Estimated by a model fitted to DFT

Substitutional P on the Hf sublattice next to W replacing a Hf atom in baddeleyite-type HfO2 was studied in ML-predicted HSE06, where its energy released by the reaction P_Hf(+1) + W_Hf(+1) → P_Hf–W_Hf(+2) equals 0.31 eV.
Within estimated r2SCAN, As on Si moving with a neighbouring V_Si in charge state +2 in 3C-SiC is found to have an energy barrier for diffusion (excluding formation) of 6.44 eV.